| compound | functional | remark | electron barrier [eV] |
|---|---|---|---|
| In(101)/RbHoSe2(10-14) Schottky contact | ML-r²SCAN+rVV10 with HSE06 band edges | this method failed a lab check; 4f levels left out | 0.87 |
| TaNi3(001)/BiCuS2(001) Schottky contact | ML-r²SCAN+rVV10 with HSE06 band edges | this method failed a lab check | 0.11 |
| IrSi(010)/In2O3(100) Schottky contact | ML-r²SCAN+rVV10 with HSE06 band edges | this method failed a lab check | -0.29 |
| P4/mmm FePt(101) on R-3m SmSI(0001) | ML-r²SCAN+rVV10 with HSE06 band edges | this method failed a lab check; 4f levels left out | 0.58 |
| TiIr3(110)/Te2SO7(010) Schottky contact | ML-r²SCAN+rVV10 with HSE06 band edges | this method failed a lab check | 1.30 |
| TaN(10-10) [P-62m]/BaB2O4(11-20) Schottky contact | ML-r²SCAN+rVV10 with HSE06 band edges | this method failed a lab check | 1.63 |
| LaBi(100)/Te2SO7(010) Schottky contact | ML-r²SCAN+rVV10 with HSE06 band edges | this method failed a lab check | 0.63 |
| Fm-3m Ac(100) on P-4m2 InGaP2(100) [zincblende (110)] | ML-r²SCAN+rVV10 with HSE06 band edges | this method failed a lab check | 0.84 |
| MoB(001)/rhombohedral GeTe(11-20) Schottky contact | ML-r²SCAN+rVV10 with HSE06 band edges | this method failed a lab check | 0.50 |
| Ca(100)/RbCaF3(100) Schottky contact | ML-r²SCAN+rVV10 with HSE06 band edges | this method failed a lab check | 0.65 |
| FeAl3Si2(110)/ScAl3C3(0001) Schottky contact | ML-r²SCAN+rVV10 with HSE06 band edges | this method failed a lab check | 0.49 |
| cubic NbN(100)/CsH(100) Schottky contact | ML-r²SCAN+rVV10 with HSE06 band edges | this method failed a lab check | 0.27 |
| ZrRh3(110)/SrZrN2(10-14) Schottky contact | ML-r²SCAN+rVV10 with HSE06 band edges | this method failed a lab check | -0.01 |
| TmMg(100)/HgCdO2(100) Schottky contact | ML-r²SCAN+rVV10 with HSE06 band edges | this method failed a lab check; 4f levels left out | -0.15 |
| VRh3(111)/orthorhombic BaTiO3(100) Schottky contact | ML-r²SCAN+rVV10 with HSE06 band edges | this method failed a lab check | 0.41 |
| ThP(100)/KNdTe2(10-11) Schottky contact, fit 2 | ML-r²SCAN+rVV10 with HSE06 band edges | this method failed a lab check; 4f levels left out | 0.17 |
| hexagonal NbN(10-10)/LaLuO3(001) Schottky contact | ML-r²SCAN+rVV10 with HSE06 band edges | this method failed a lab check | 3.62 |
| PdAs2(110)/Bi2O3(11-1) Schottky contact | ML-r²SCAN+rVV10 with HSE06 band edges | this method failed a lab check | 1.16 |
| NbSe2(0001)/Pr2O2Te(103) Schottky contact | ML-r²SCAN+rVV10 with HSE06 band edges | this method failed a lab check; 4f levels left out | 2.16 |
| IrSi(010)/YOF(0001) Schottky contact | ML-r²SCAN+rVV10 with HSE06 band edges | this method failed a lab check | 3.04 |
| fcc Co(110)/CaF2(110) Schottky contact | ML-r²SCAN+rVV10 with HSE06 band edges | this method failed a lab check | 3.18 |
| α-W(111)/Mg4Ta2O9(0001) Schottky contact | ML-r²SCAN+rVV10 with HSE06 band edges | this method failed a lab check | 1.31 |
| WN(10-12)/rhombohedral InSe(0001) Schottky contact | ML-r²SCAN+rVV10 with HSE06 band edges | this method failed a lab check | 0.57 |
| Pt2Si(112)/As2Te3(001) Schottky contact | ML-r²SCAN+rVV10 with HSE06 band edges | this method failed a lab check | 0.24 |